Machine-learning estimates for possibly hypothetical materials (not simulated directly).

We ran ML-DFT-r2SCAN on Rh on 3C-SiC(110) and found that its specific interfacial energy is 0.71 J/m².
When monoclinic In10Mg2Nd3S20 (Pm, monoclinic) is calculated with ML-DFT-PBEsol, the bulk elastic modulus is 60 GPa.
When a neutral Te vacancy in ScTe3 (P21/m) (Te-rich) is calculated with ML-r²SCAN+rVV10, the defect formation enthalpy ΔHf is 0.25 eV.
When NaNbO3/BaxSr1−xHfO3 (x = 0.5) on a (001) SrTiO3 substrate is calculated with an ML model of a dielectric-dependent hybrid with spin–orbit coupling (remark: this method failed a lab check), the barrier height for holes going from the first layer to the second layer is 0.20 eV.
When a film of NiAl(110) on Al2SiO5(101) is calculated with ML-r²SCAN+rVV10 (remark: this method failed a lab check), the interface separation energy is 0.75 J/m².
We ran ML-r²SCAN with HSE06 band edges on Zn on Cu's site in CuBSe2 (I-42d) (remark: further charges may be stable) and found that its (0/1-) defect level above the top of the valence band is 2.04 eV.
We ran ML-r²SCAN+rVV10 on a film of Co(0001) on Zr-terminated Zr2SnC(0001) (remark: this method failed a lab check) and found that its interface separation energy is 4.47 J/m².
When rhombohedral F6NiRu (R-3, rhombohedral) is calculated with ML-r²SCAN+U and HSE06, the static relative permittivity is 5.25.